Surrogate-model predictions for real and hypothetical materials

| compound | symmetry | case | functional | remark | result |
|---|---|---|---|---|---|
| Ti3ZrO8 | I-42m | zirconium self-interstitial (Zr_i) | ML-r2SCAN with HSE06 band edges | further charges may be stable | (+/0) defect level above the top of the valence band 3.9 eV |
| Sm2Ti2O5S2 | I4/mmm | Nb on Ti's site, in the growth that favours it most | ML-r2SCAN with HSE06 band edges | further charges may be stable | defect formation energy E^f for a mid-gap Fermi level 0.2 eV |
| Cs2CuTaSe4(111) | Fddd | - | ML-DFT (r2SCAN) | - | ionization potential 4.0 eV |
| Sr3ScP3 | Pnma | - | ML-r2SCAN+rVV10 | without LO-TO splitting | highest phonon wavenumber at q = 0 (without LO–TO splitting) 358 1/cm |